Machine-learning estimates, not calculations

surrogate r²SCAN+rVV10 run on P-6m2 NbN(10-11) on C2/c Bi2Se3O10(110) (remark: this method failed a lab check: work of separation) finished: work per unit area to separate the interface into two free surfaces = 4.14 J/m^2